All results below come from a machine-learned surrogate that estimates what the named method would give; none is a calculation or measurement. Some random noise has been added.

In surrogate r2SCAN, the dopant segregation energy associated with the NiGa/Si(111) heterointerface hosting the Zr interstitial (remark: an idealized interface) is about -2.5 eV.
Density functional theory with surrogate r2SCAN puts the bulk-to-interface transfer energy (dopant energy at the best interface site minus that in the semiconductor) for a single Ru interstitial at an interface site in the ZrH (relaxed from COD 1540981)/Si(110) stack (remark: an idealized interface) at about -2.48 eV.
The segregation energy (best interface site versus semiconductor bulk, negative values favour pile-up) that surrogate r2SCAN assigns to a single Mn interstitial at the interface of Pt on Ge(001) (remark: an idealized interface) is -1.10 eV.
Note on TiSi2 on Ge(001) with C on the Ge sublattice at the interface (remark: an idealized interface): best-site segregation energy with surrogate r2SCAN is -1.3 eV.
Density functional theory with surrogate r2SCAN puts the bulk-to-interface segregation energy for the In_Si substitutional defect at the interface of amorphous Si0.9Ge0.1O2 on Si(001) (remark: an idealized interface; a learned potential made the glass) at -1.08 eV.
Question: For B at a site normally held by Si at the interface that Si(111) forms with NbGe2 (CrSi2 type) (remark: an idealized interface), what is the best-site segregation energy (interface minus semiconductor interior) in surrogate r2SCAN? Answer: -0.6 eV.
In the case of Mg at a site normally held by Si at the buried interface of PdGa5-covered Si(110) (remark: an idealized interface), the minimum segregation energy (interface minus semiconductor interior, at the most favourable site) from surrogate r2SCAN is -3.14 eV.
Within the surrogate r2SCAN approximation, the dopant segregation energy (best interface site relative to the semiconductor interior, negative if the interface is preferred) for Se substituting for Si at the interface that Si(110) forms with LaGe (remark: an idealized interface) takes the value -2.82 eV.
For a single Ni interstitial at the Si(110) face beneath a layer of CoSi (remark: an idealized interface), the surrogate r2SCAN segregation energy per atom (most stable interface position minus a position inside the semiconductor) is -2.28 eV.
With exchange and correlation described by surrogate r2SCAN, the segregation energy (energy change on moving the dopant from inside the semiconductor to its most stable interface site) for interstitial Ag at the interface between CrGe (FeSi type) and Si(111) (remark: an idealized interface) is -1.5 eV.
Surrogate r2SCAN puts the segregation energy for one Te atom in place of a host Si atom at the junction of Er2Pt (relaxed from COD 1524412) and Si(001) (remark: an idealized interface) at about -2.9 eV.
The predicted dopant segregation energy (positive if the dopant prefers the semiconductor interior to every interface site) for the As_Si substitutional defect at the HfSi2/SiGe(001) interface (remark: an idealized interface), using surrogate r2SCAN, is -1.9 eV.
According to surrogate r2SCAN, the segregation energy (minimum dopant energy over interface sites minus its energy within the semiconductor) for substitutional Ge on the Si site in the interfacial region of LaIr2/Si(110) (remark: an idealized interface) equals 0.0 eV.
Surrogate r2SCAN puts the segregation energy for the Ni2Ge/Ge(001) interface with an extra Ru atom between lattice sites (remark: an idealized interface) at about -3.1 eV.
With surrogate r2SCAN, the interface segregation energy (referenced to the dopant inside the semiconductor, negative if the best interface site attracts it) for GdSi on Ge(110) with Zn at an interstitial site at the interface (remark: an idealized interface) is -2.05 eV.
